# Learned estimates of DFT results for possibly hypothetical materials

[ML-DFT-r2SCAN] AlBa/hafnium silicate, interfacial oxygen 2 nm⁻² (remark: a learned potential made the glass; this method failed a lab check): effective work function = 3.62 eV
[ML-DFT-HSE06] Ca3Al2As4 in C2/c, #15, titanium-for-aluminum substitution (Ti_Al) (remark: further charges may be stable): transition level above valence band (0/-1) = 1.17 eV
[ML-r2SCAN with HSE06 band edges] Ta2Co on InAlP2(001) (remark: this method failed a lab check): electron barrier = 1.10 eV
[ML-DFT-r2SCAN] Cs6Rb14ZnTl18 in Pm-3, #200: shear modulus = 6.5 GPa